Estimates for ideal, clean interfaces

With surrogate r2SCAN+rVV10, we obtain for an Ir(001)/LaAlO3(10−14) stack (remark: this method failed a lab check: a work of adhesion's change between two substrates) a work of separation of 1.76 J/m².
With surrogate r2SCAN+rVV10, we obtain for a Rh(001)/PbF2(111) stack (remark: this method failed a lab check: a work of adhesion's change between two substrates) a work of separation of 0.98 J/m².
Calculations on rhombohedral MoB2(10-14) on top of cubic HfRu(111) with surrogate r2SCAN+rVV10 yield a work of separation of 4.14 J/m².
With surrogate r2SCAN+rVV10, we obtain for P6/mmm TiB2(10-11) on F-43m GaSb(100) (remark: this method failed a lab check: work of separation) a work of separation of 1.86 J/m².
Calculations on Fm-3m MgO(100) on Fm-3m CaO(100) with surrogate r2SCAN+rVV10 yield a work of separation of 0.49 J/m².
With surrogate r2SCAN+rVV10, we obtain for rhombohedral Bi(0001) on top of orthorhombic CrB(010) a work of separation of 1.95 J/m².
With surrogate r2SCAN+rVV10, we obtain for monoclinic LaTaO4(100) on top of monoclinic ZrSe3(001) a work of separation of 0.52 J/m².
Calculations on cubic SrCl2(110) on top of orthorhombic LiC(011) with surrogate r2SCAN+rVV10 yield a work of separation of 0.4 J/m².
Calculations on rhombohedral Ba3As2O8(01-12) on top of cubic MgAl2O4(110) with surrogate r2SCAN+rVV10 yield a work of separation of 1.58 J/m².
Calculations on L21 Co2FeAl(111) on top of β-YSF(0001) with surrogate r2SCAN+rVV10 (remark: this method failed a lab check: work of separation) yield a work of separation of 1.07 J/m².
Calculations on hexagonal HfB2(0001) on top of hexagonal Be(0001) with surrogate r2SCAN+rVV10 yield a work of separation of 4.34 J/m².
With surrogate r2SCAN+rVV10, we obtain for rhombohedral YOF(0001) on top of anti-Ruddlesden–Popper Ca4Bi2O(001) a work of separation of 0.41 J/m².
Calculations on tetragonal ZrAl3(001) on top of cubic LuS(100) with surrogate r2SCAN+rVV10 yield a work of separation of 1.59 J/m².
Calculations on P-6m2 WN(0001) on P-3m1 NiTe2(0001) with surrogate r2SCAN+rVV10 yield a work of separation of 2.27 J/m².
Calculations on monoclinic CuAl(11-2) on top of half-Heusler YNiSb(110) with surrogate r2SCAN+rVV10 (remark: this method failed a lab check: work of separation) yield a work of separation of 2.36 J/m².
With surrogate r2SCAN+rVV10, we obtain for body-centered tetragonal In(110) on top of monoclinic Nb2Se3(10-1) a work of separation of 0.69 J/m².